Estimated by a model fitted to DFT

Calculations on the -1 state of the interstitial H atom in bixbyite In2O3 with ML-predicted HSE06 yield a migration energy of 1.35 eV.

Calculations on the 0 state of interstitial W in hafnon, HfSiO4 with ML-r2SCAN yield an energy barrier for diffusion (excluding formation) of 1.15 eV.